Machine-learning estimates, not calculations

| crystal | functional | remark | work of separation per unit area [J m⁻²] |
|---|---|---|---|
| Ta5B6(010) [Cmmm]/Ba2ZnSb2(010) [Ibam] interface | estimated r2SCAN+rVV10 | this method failed a lab check: work of separation | 1.3 |
| P63/mmc Re(10-11) on Fm-3m MgS(100) | estimated r2SCAN+rVV10 | this method failed a lab check: work of separation | 1.4 |
| TiSe(10-10) [P6_3/mmc]/Ac2O3(0001) [P-3m1] interface | estimated r2SCAN+rVV10 | this method failed a lab check: work of separation | 1 |
| WB2(0001) [P6_3/mmc]/Cu3Al(001) [Pmmn] interface | estimated r2SCAN+rVV10 | - | 4.3 |